Estimates for ideal, clean interfaces

ML-estimated r²SCAN+rVV10 predicts that PbFCl-type neodymium oxychloride (001) with a tetragonal zinc fluoride (110) overlayer has a work of separation W_sep of 0.7 J m-2.
ML-estimated r²SCAN+rVV10 gives Pm-3m VTc(111) on Fd-3m LaNi2(111) a work of separation W_sep of 3.2 J m-2.
ML-estimated r²SCAN+rVV10 predicts that tetragonal barium peroxide (001) with a tetragonal Zr3Si (100) overlayer (remark: this method failed a lab check: work of separation) has a work of separation W_sep of 6.8 J m-2.
ML-estimated r²SCAN+rVV10 predicts that cubic LaPt2 (110) with a cubic iron (100) overlayer has a work of separation W_sep of 2.6 J m-2.
ML-estimated r²SCAN+rVV10 gives tetragonal titanium aluminide (001) with a δ-NbN (100) overlayer a work of separation W_sep of 3.8 J m-2.
ML-estimated r²SCAN+rVV10 predicts that tetragonal Zr5Te4 (110) with an anti-ThCr2Si2-type Gd2BiO2 (001) overlayer has a work of separation W_sep of 1.6 J m-2.
ML-estimated r²SCAN+rVV10 predicts that tetragonal cadmium tin phosphide (110) with a cubic lead sulfide (110) overlayer has a work of separation W_sep of 1 J m-2.
ML-estimated r²SCAN+rVV10 gives Cmcm CaPtO3(110) on P4/nmm ThOSe(001) a work of separation W_sep of 1.4 J m-2.
ML-estimated r²SCAN+rVV10 gives tetragonal cadmium silicon arsenide (101) with a tetragonal tin (100) overlayer (remark: this method failed a lab check: work of separation) a work of separation W_sep of 0.5 J m-2.
ML-estimated r²SCAN+rVV10 predicts that P6/mmm YSi2(10-10) on I4/mcm Cr5B3(001) has a work of separation W_sep of 4.3 J m-2.
ML-estimated r²SCAN+rVV10 predicts that tetragonal Cu2ZnSiTe4 (001) with a fcc thorium (111) overlayer (remark: this method failed a lab check: work of separation) has a work of separation W_sep of 1.6 J m-2.
ML-estimated r²SCAN+rVV10 predicts that cubic rubidium hexachlorotellurate (110) with a fcc gold (110) overlayer (remark: this method failed a lab check: work of separation) has a work of separation W_sep of 0.3 J m-2.
ML-estimated r²SCAN+rVV10 gives cubic ScPd3 (110) with a fcc aluminum (100) overlayer a work of separation W_sep of 4.2 J m-2.
ML-estimated r²SCAN+rVV10 gives cubic indium antimonide (100) with a tetragonal tungsten disilicide (001) overlayer (remark: this method failed a lab check: work of separation) a work of separation W_sep of 1.4 J m-2.
ML-estimated r²SCAN+rVV10 predicts that cubic lead sulfide (110) with a cubic magnesium stannide (110) overlayer has a work of separation W_sep of 0.7 J m-2.
ML-estimated r²SCAN+rVV10 gives β-PbF2 (111) with a 1T'-MoTe2 (001) overlayer (remark: this method failed a lab check: work of separation) a work of separation W_sep of 0.3 J m-2.
ML-estimated r²SCAN+rVV10 predicts that orthorhombic Rb2Se3 (010) with a CsCl-type NdCd (110) overlayer (remark: this method failed a lab check: work of separation) has a work of separation W_sep of 1.3 J m-2.
ML-estimated r²SCAN+rVV10 predicts that cubic magnesium aluminate (100) with a cubic rubidium fluoride (100) overlayer has a work of separation W_sep of 1.3 J m-2.
ML-estimated r²SCAN+rVV10 gives δ-UO3 (110) with a rhombohedral copper aluminum oxide (01-12) overlayer a work of separation W_sep of 1.2 J m-2.
ML-estimated r²SCAN+rVV10 gives tetragonal titanium aluminide (001) with a WC-type zirconium monotelluride (10-10) overlayer a work of separation W_sep of 2.3 J m-2.
ML-estimated r²SCAN+rVV10 gives cubic zinc gallate (111) with an orthorhombic Ge2ON2 (100) overlayer a work of separation W_sep of 1.5 J m-2.
ML-estimated r²SCAN+rVV10 predicts that the tantalum carbide (110)–tungsten (110) interface (remark: this method has passed no lab check, and failed one on pairs that react) has a work of separation W_sep of 5.4 J m-2.
ML-estimated r²SCAN+rVV10 predicts that hexagonal nickel antimonide (10-10) with a titanium disilicide (021) (Cmcm) overlayer has a work of separation W_sep of 1.7 J m-2.
ML-estimated r²SCAN+rVV10 predicts that Pnma Co2Si(101) on Pbcn Mo2C(010) has a work of separation W_sep of 5 J m-2.